Values estimated by a neural network for possibly hypothetical materials (not calculations):

[ML-r²SCAN+D3] a-Ga64S36 (remark: a learned potential made the glass): energy of formation per atom = -0.5 eV per atom
[ML-r²SCAN+D3] amorphous Sb27Ge18Te40S15 (remark: a learned potential made the glass): energy of formation per atom = 0.0 eV per atom
[ML-DFT (r2SCAN)] amorphous 68.1SiO2–25.5SrO–6.4Sc2O3 (mol%) (remark: a learned potential made the glass): energy of formation per atom = -3.1 eV per atom
[ML-r²SCAN+D3] a-Si11As5Se84 (remark: a learned potential made the glass): energy of formation per atom = -0.1 eV per atom
[ML-r²SCAN+D3] a-As33Se67 (remark: a learned potential made the glass): energy of formation per atom = 0.0 eV per atom
[ML-DFT (r2SCAN)] amorphous 63.2MgO–29Al2O3–7.7SiO2 (mol%) (remark: a learned potential made the glass): energy of formation per atom = -3.0 eV per atom
[ML-DFT (r2SCAN)] amorphous Si74Sr26 oxynitride with 25% N (remark: a learned potential made the glass): energy of formation per atom = -2.5 eV per atom
[ML-r²SCAN+D3] a-As28Ge22Te50 (remark: a learned potential made the glass): energy of formation per atom = 0.1 eV per atom